Neural-network predictions for materials that may not exist (not first-principles results)

Compound & Space group & System & Method & Result \\
\hline
tetragonal InNiKO4 & P4_2/mnm & temperature: 300 K & ML-r2SCAN+rVV10 & percent of heat-carrying phonon scattering due to four-phonon processes 9 \\
Sr4Ti2Mg5 & P2/m & - & ML-r2SCAN & imaginary part of the dielectric constant due to interband transitions at 1.5 eV 17 \\
tetragonal MoO2(101)/trigonal Se(10-10) junction & - & - & ML-r2SCAN+rVV10 & interface dipole potential -1.1 eV \\
monoclinic WNa2OF6 & Cm & - & ML-r2SCAN+U & C66 15 GPa \\
triclinic N10H4Fe2O7S & P-1 & - & ML-r2SCAN+rVV10 shifted to the HSE06 gap & direct absorption onset at α = 1 μm⁻¹ 2.5 eV \\
cubic Ga3AlCu3 & Ia-3d & - & ML-r2SCAN & density of states at the Fermi level 0.25 per eV per atom \\
cubic MnZn3Se4 & P-43m & - & ML-r2SCAN+rVV10 and r2SCAN & largest longitudinal piezoelectric stress constant 0.0 C/m2 \\
tetragonal ordered Ba0.8Ca0.2Cl2 & I4/m & - & ML-r2SCAN with spin–orbit coupling & conduction-band spin splitting Δ_c 0 meV \\
trigonal GaMgLiF6 & P-31c & - & ML-r2SCAN shifted to the HSE06 gap & estimated E_onset − E_g 0.09 eV \\
tetragonal PdNiMn6C2 & P4/mmm & - & ML-r2SCAN & current spin polarisation P 21 % \\
BaLaF5 & Immm & - & ML-r2SCAN & transverse sound velocity 2.1 km/s \\
rhombohedral Sc3Zr10La3P16 & R-3m & - & ML-r2SCAN & solar absorptance of an opaque sample 51 % \\